Learned estimates of DFT results for known or invented materials:

We ran ML-r2SCAN meta-GGA on Ta4Ti2B2Au3C4 [#65] and found that its bare plasma frequency ω_pl is 3.80 eV. We ran an ML model of a dielectric-dependent hybrid + SOC on the Ca0.5Ba0.5HfO3/SrSn0.5Hf0.5O3 heterojunction, coherently strained to (001)-oriented SrTiO3 (remark: this method failed a lab check) and found that its E_v(Ba0.5Ca0.5HfO3) - E_v(SrHf0.5Sn0.5O3) is 0.32 eV. When Ra8Si18O41(BO3)2 [#5] is calculated with ML-r2SCAN meta-GGA, the ion-clamped dielectric constant is 2.58. When Pm-3m ErMg(111) on R-3m Sr3P2O8(0001) is calculated with ML-r2SCAN+rVV10 with HSE06 band edges (remark: this method failed a lab check; 4f levels left out), the electron Schottky barrier is 1.89 eV.